Output of a DFT surrogate for real and hypothetical materials (not simulated directly).

ML-DFT (r2SCAN) run on InAsSe (Pnma), (101)-oriented surface finished: surface energy = 0.3 J/m2